Compound, Symmetry, Case, Theory, Remark, Result
HfBaGe3O9, P-6c2, point defect V(Ge), ML-r²SCAN with HSE06 band edges, further charges may be stable, (0/−) charge transition level above the VBM 2.7 eV
"Fm-3m NaBr(100) with a Fm-3m NaI(100) overlayer, fit 3", -, -, ML-r²SCAN+rVV10 with HSE06 band edges, -, ΔEv (NaI relative to NaBr) 1.0 eV